Rough figures, taken from calculations and perturbed at random

Compound; Space group; System; Theory; Remark; Result
monoclinic ZrO2; P21/c; nearest-neighbor pair of substitutional strontium on the zirconium sublattice and germanium replacing a zirconium atom; approximate HSE06; "the host may rearrange around Ge_Zr–Sr_Zr(0); the host may rearrange around Sr_Zr(0)"; binding energy associated with Ge_Zr(0) + Sr_Zr(0) → Ge_Zr–Sr_Zr(0) 0.98 eV
4H-SiC; -; C substituting for Si adjacent to the Ge_Si substitutional defect; approximate HSE06; -; binding energy, neutral complex from neutral partners -0.27 eV